README: all listed values are machine-learned estimates of what the stated method would give and should not be cited as calculations or measurements. Some random noise has been added.

Here the pair stabilization energy (energy saved by combining two neutral defects into a neutral complex) for the H_S substitutional defect and Cu occupying one W site on neighbouring sites in monolayer WS2 is given by ML-HSE06 as 1.60 eV.
For a system consisting of a vacancy on the O sublattice and an extra Ag atom between lattice sites on neighbouring sites in crystalline InGaZnO4, with Ga and Zn ordered in rows, the ML-HSE06 binding energy (separated minus paired, all defects neutral) is 1.93 eV.
System: a pair of adjacent defects in rutile TiO2 comprising interstitial Fe and the Ti vacancy (remark: all defects neutral); functional: ML-HSE06; pair binding energy: about 6.7 eV.
For the defect-defect binding energy for N substituting for O with Cl occupying one O site as its nearest neighbour in TiO2 (P42/mnm) (remark: all defects neutral), the ML-HSE06 value is about 2.2 eV.
In ML-HSE06, the binding energy (separated minus paired, all defects neutral) associated with a single Bi atom replacing Mo next to one Zn atom adsorbed on the sheet in monolayer MoTe2 is about 1.9 eV.
The ML-HSE06 value of the binding energy (cost of moving the two defects far apart, all species neutral) for the Mo_W substitutional defect adjacent to an extra F atom between lattice sites in bulk 2H-WS2 is 0.73 eV.
As for bulk hexagonal BN with Cd substituting for B sitting right next to a single Pd interstitial, the binding energy (drop in energy from two distant neutral defects to one neutral pair) with ML-HSE06 comes out at about 4.7 eV.
According to ML-HSE06, the pairwise binding energy for a defect pair in cubic BN with Bi at a site normally held by B next to Sn substituting for B (remark: all defects neutral) equals 0.4 eV.
In this work, the pair dissociation energy (energy needed to split the neutral pair into isolated neutral defects) for interstitial Sc adjacent to the Br-on-O substitution in MgO (Fm-3m) at the ML-HSE06 level is about 0.2 eV.
The ML-HSE06 functional places the binding energy (energy released when two neutral defects form a neutral pair) for the Br_O substitutional defect and the Re_Sn substitutional defect on neighbouring sites in SnO (P4/nmm) at 0.4 eV.
For the 1NN complex of B occupying one Cu site with the S interstitial in cuprite Cu2O (remark: all defects neutral), we find the ML-HSE06 pair binding energy to be 3.42 eV.
Based on ML-HSE06, the neutral-state binding energy for Cl at a site normally held by O and a single O interstitial on neighbouring sites in hexagonal La2O3 is estimated at 3.01 eV.
Result for interstitial Na with a single O vacancy as its nearest neighbour in anatase TiO2, ML-HSE06 level, neutral-pair binding energy (positive when the pair is more stable than its separate neutral parts): 0.2 eV.
This section concerns the nearest-neighbour pair of an extra Cl atom between lattice sites and Bi substituting for O in rutile GeO2 (remark: all defects neutral), whose defect-pair binding energy in ML-HSE06 is about 2.2 eV.
With ML-HSE06, the neutral-pair binding energy (positive when the pair is more stable than its separate neutral parts) for the nearest-neighbour configuration of substitutional Na on the Zn site and Bi at a site normally held by Te in zinc-blende ZnTe is 0.2 eV.
